Surrogate-model predictions for known or invented materials (not calculations).

Calculations on a Tm atom occupying a Ba lattice site in BaTi2O5 (barium dititanate) (Pnma, no. 62) (growth conditions most conducive to defect formation) with ML-r²SCAN with HSE06 band edges (remark: further charges may be stable) yield a defect formation energy at mid-gap of -0.40 eV.
With ML-r²SCAN+rVV10 with HSE06 band edges, we obtain for a C atom occupying an As lattice site in Ga2SbAs (P-4m2, no. 115) (growth conditions most conducive to defect formation) (remark: further charges may be stable) a defect formation energy at mid-gap of 1.84 eV.
With ML-r²SCAN+rVV10 with HSE06 band edges, we obtain for K on Ba's site in Ba3In2P4 (C2/c) (in the growth that favours it most) (remark: further charges may be stable) a defect formation energy at mid-gap of 0.03 eV.
With an ML model of the study of a defect (r²SCAN, against HSE06's band edges), we obtain for Zr on Sc's site in Sc2S3 (Fddd) (remark: further charges may be stable) a formation energy of the defect with the Fermi level at mid-gap, under growth conditions that favour it of -0.74 eV.